compound  symmetry  method  remark  result
In0.75Ga0.25P0.8125Sb0.1875/InAlP (In fraction 0.9375) interface, coherently strained to (001)-oriented InP  -  ML-HSE06+SOC  this method failed a lab check  conduction band offset Ec(In0.9375Al0.0625P) − Ec(In0.75Ga0.25P0.8125Sb0.1875) 0.09 eV
potassium thiotellurite  #72  ML-r2SCAN+rVV10  -  estimated VBM–CBM gap 2.17 eV
Ce5Y5Ir2Se8  P-6m2  ML-r2SCAN  -  bulk elastic modulus 73 GPa
glassy 50.5ZrO2–38.1HfO2–8.2SiO2–3.1Al2O3 (mol%)  -  ML-r2SCAN+rVV10  a learned potential made the glass  formation energy per atom (E_form) -3.60 eV per atom
P63/m Si3N4(10-10)/Fm-3m Li2Se(110)  -  ML-r2SCAN+rVV10 with HSE06 band edges  -  valence band offset Ev(Si3N4) − Ev(Li2Se) -0.82 eV
Be0.6Ge0.4O1.2N0.13/GaN insulator-semiconductor interface  -  ML-r2SCAN with hybrid band edges  a learned potential made the glass; this method failed a lab check  conduction band offset Ec(Be0.6Ge0.4O1.2N0.13) − Ec(GaN) 1.68 eV
CuPd6Ru2Al  P4mm  ML-r2SCAN+rVV10  -  estimated VBM–CBM gap 0.00 eV
Na6Ni2(CBr3)4(SBr4)  #70  ML-r2SCAN+U  -  estimated VBM–CBM gap 2.24 eV